Crystal, Symmetry, Theory, Remark, Result
"TaPt₃ contact on Si(110), with interfacial Sb", -, ML-r2SCAN with HSE06 band edges, this method failed a lab check, Ec − EF at the interface 0.47 eV
SrLa₃B₈Ir₄Ru₄, #119, ML-r²SCAN, -, predicted electronic band gap 0.00 eV
SrLu₂Sb₄O₁₄, #182, ML-r²SCAN, -, electronic contribution to the dielectric constant 3.53
PtAl in contact with amorphous Al₂O₃, -, ML-r²SCAN, a learned potential made the glass, work of separation with slabs frozen at the interface geometry 1.73 J/m2